Machine-learning estimates, not calculations

Task: estimate the ML-estimated r²SCAN+rVV10 result for a tetragonal MoSi2 (001)/hexagonal Ti (10-10) junction.
Answer: work of separation 4.7 J/m²

Task: estimate the ML-estimated r²SCAN+rVV10 result for NiAl (110) on PbO (001) (remark: this method failed a lab check: a work of adhesion's change between two substrates).
Answer: work of separation 0.6 J/m²